Surrogate-model predictions (not simulated directly)

We ran ML-r²SCAN+D4 on the C8H5NOS2(010) surface [Pna21] and found that its ionization potential is 5.25 eV.
We ran ML-r²SCAN+rVV10 on the As2 Be2 Ra1(101) surface [I4/mmm] and found that its ionization potential is 4.02 eV.
When the Ga2 Hg1 S2(010) surface [Pbca] is calculated with ML-r²SCAN+rVV10, the ionization potential is 5.73 eV.
When the (10-1) surface of Bi3ScTa12O36 [Pm] is calculated with ML-r2SCAN meta-GGA, the ionization potential is 6.71 eV.
When the (001) surface of Cu3TaTe4 [P-42m] is calculated with ML-r2SCAN meta-GGA, the ionization potential is 4.62 eV.
When the Cu2 Hg1 In2 Mg5 Se10(101) surface [C2] is calculated with ML-r²SCAN+rVV10, the ionization potential is 5.40 eV.
We ran ML-r2SCAN meta-GGA on the Be1 Mo3 Se4(101) surface [P1] and found that its ionization potential is 5.26 eV.
We ran ML-r²SCAN+rVV10 on the Br5 Ca1 Cu1 K2(110) surface [Cmc21] and found that its ionization potential is 4.84 eV.
We ran ML-r2SCAN meta-GGA on the N4 Si3(0001) surface [P-3m1] and found that its ionization potential is 6.88 eV.
When the Bi1 F12 Rb4 Tl2 Y1(010) surface [P21/c] is calculated with ML-r2SCAN meta-GGA, the ionization potential is 6.30 eV.
We ran ML-r2SCAN meta-GGA on the Hg1 Mg3 Te4(001) surface [I-42m] and found that its ionization potential is 6.00 eV.
We ran ML-r²SCAN+rVV10 on the Cl1 Ga1 O1(100) surface [C2/m] and found that its ionization potential is 8.09 eV.